melt-quenched amorphous Mg₂₆.₉Y₂₁.₂O₃₈.₄N₁₃.₅ was studied in ML-HSE06 (remark: a learned potential made the glass), where its estimated gap with tail states equals 3.2 eV.
amorphous Te27Sb9Se64 was studied in ML-HSE06 (remark: a learned potential made the glass), where its estimated E_gap (excl. tail states) equals 1.5 eV.
Within ML-HSE06, melt-quenched amorphous Si₂₉Mg₆.₉Sc₂.₃O₄₈.₈N₁₃ (remark: a learned potential made the glass) is found to have an estimated gap with tail states of 4.6 eV.
melt-quenched amorphous silicon aluminum scandium oxide (Si₀.₄₆Al₀.₄₅Sc₀.₀₉O₁.₇₃) was studied in ML-HSE06 (remark: a learned potential made the glass), where its estimated gap with tail states equals 5.6 eV.
Within ML-HSE06, melt-quenched amorphous Te-Ge-Ga-S (25 at.% Ge, 18 at.% Ga and 18 at.% S, balance Te) (remark: a learned potential made the glass) is found to have an estimated E_gap (excl. tail states) of 1.6 eV.
melt-quenched amorphous Ge-Te-Si-As (39 at.% Te, 12 at.% Si and 10 at.% As, balance Ge) was studied in ML-HSE06 (remark: a learned potential made the glass), where its estimated E_gap (excl. tail states) equals 1.4 eV.
melt-quenched amorphous Se-As-Sb (11 at.% As and 9 at.% Sb, balance Se) was studied in ML-r2SCAN+D3 (remark: a learned potential made the glass), where its estimated E_gap (excl. tail states) equals 1.4 eV.
melt-quenched amorphous strontium silicon aluminum scandium oxide (Sr₀.₅₄Si₀.₂₅Al₀.₁₄Sc₀.₀₇O₁.₃₅₅) was studied in ML-HSE06 (remark: a learned potential made the glass), where its estimated gap with tail states equals 4.9 eV.
Within ML-r²SCAN, melt-quenched amorphous silicon yttrium scandium oxide (Si₀.₅Y₀.₃₉Sc₀.₁₁O₁.₇₅) (remark: a learned potential made the glass) is found to have an estimated gap with tail states of 4.6 eV.
Within ML-r2SCAN+D3, melt-quenched amorphous S-Si (19 at.% Si, balance S) (remark: a learned potential made the glass) is found to have an estimated E_gap (excl. tail states) of 2.8 eV.
melt-quenched amorphous Al₂₉.₆La₁₂.₇O₄₆.₂N₁₁.₅ was studied in ML-r²SCAN (remark: a learned potential made the glass), where its estimated gap with tail states equals 3.1 eV.
amorphous As49Y29Al22 oxynitride with 5% N was studied in ML-r²SCAN (remark: a learned potential made the glass), where its estimated gap with tail states equals 3.5 eV.
Within ML-HSE06, amorphous La56Si44 oxynitride with 21% N (remark: a learned potential made the glass) is found to have an estimated gap with tail states of 4.3 eV.
Within ML-HSE06, melt-quenched amorphous silicon aluminum yttrium oxide (Si₀.₆₂Al₀.₂₆Y₀.₁₂O₁.₈₁) (remark: a learned potential made the glass) is found to have an estimated gap with tail states of 5.8 eV.
melt-quenched amorphous aluminum lanthanum silicon oxide (Al₀.₅₂La₀.₂₈Si₀.₂O₁.₆) was studied in ML-r²SCAN (remark: a learned potential made the glass), where its estimated gap with tail states equals 4.3 eV.
Within ML-HSE06, melt-quenched amorphous S-Si-As (32 at.% Si and 28 at.% As, balance S) (remark: a learned potential made the glass) is found to have an estimated E_gap (excl. tail states) of 2.7 eV.
Within ML-HSE06, amorphous Y66Si34 oxynitride with 18% N (remark: a learned potential made the glass) is found to have an estimated gap with tail states of 4.4 eV.
Within ML-r²SCAN, amorphous As58Y33Ta9 oxide (remark: a learned potential made the glass) is found to have an estimated gap with tail states of 3.7 eV.
melt-quenched amorphous silicon lanthanum aluminum oxide (Si₀.₆₃La₀.₃₂Al₀.₀₅O₁.₈₁₅) was studied in ML-r²SCAN (remark: a learned potential made the glass), where its estimated gap with tail states equals 4.5 eV.
melt-quenched amorphous Si₂₈.₂La₈.₄O₅₂N₁₁.₄ was studied in ML-HSE06 (remark: a learned potential made the glass), where its estimated gap with tail states equals 4.7 eV.
Within ML-HSE06, melt-quenched amorphous Se-As-Ge (36 at.% As and 26 at.% Ge, balance Se) (remark: a learned potential made the glass) is found to have an estimated E_gap (excl. tail states) of 1.8 eV.
melt-quenched amorphous silicon yttrium strontium titanium oxide (Si₀.₄₃Y₀.₂₉Sr₀.₁₆Ti₀.₁₂O₁.₆₉₅) was studied in ML-r²SCAN (remark: a learned potential made the glass), where its estimated gap with tail states equals 3.5 eV.
Within ML-r2SCAN+D3, melt-quenched amorphous Se-Si-Ge (30 at.% Si and 3 at.% Ge, balance Se) (remark: a learned potential made the glass) is found to have an estimated E_gap (excl. tail states) of 2.3 eV.
Within ML-r²SCAN, amorphous Si80Y10Ga5Mg5 oxide (remark: a learned potential made the glass) is found to have an estimated gap with tail states of 4.7 eV.
Within ML-HSE06, melt-quenched amorphous Se-P (37 at.% P, balance Se) (remark: a learned potential made the glass) is found to have an estimated E_gap (excl. tail states) of 2.3 eV.
Within ML-r²SCAN, melt-quenched amorphous Si₃₀.₆Zn₉.₇O₃₇.₇N₂₂.₁ (remark: a learned potential made the glass) is found to have an estimated gap with tail states of 2.9 eV.
Within ML-HSE06, melt-quenched amorphous S-Ge-Ga (28 at.% Ge and 23 at.% Ga, balance S) (remark: a learned potential made the glass) is found to have an estimated E_gap (excl. tail states) of 2.2 eV.
Within ML-HSE06, melt-quenched amorphous Ge-S-As (24 at.% S and 21 at.% As, balance Ge) (remark: a learned potential made the glass) is found to have an estimated E_gap (excl. tail states) of 1.6 eV.
Within ML-HSE06, amorphous Ge27Ga15As7Se23Te28 (remark: a learned potential made the glass) is found to have an estimated E_gap (excl. tail states) of 1.6 eV.
melt-quenched amorphous Al₃₁.₇Ti₉.₅O₄₃.₅N₁₅.₃ was studied in ML-r²SCAN (remark: a learned potential made the glass), where its estimated gap with tail states equals 2.4 eV.
amorphous Se91Sc9 oxide was studied in ML-r²SCAN (remark: a learned potential made the glass), where its estimated gap with tail states equals 3.1 eV.
melt-quenched amorphous Se-As-Si-Sb (19 at.% As, 10 at.% Si and 7 at.% Sb, balance Se) was studied in ML-HSE06 (remark: a learned potential made the glass), where its estimated E_gap (excl. tail states) equals 2.3 eV.